Learned estimates of DFT results for materials that may not exist.

compound & method & remark & n-type Schottky barrier height [eV] \\
\hline
TaAl$_3$/AlN(10$\bar{1}$0) & ML-r2SCAN with HSE06 band edges & this method failed a lab check & 2.46 \\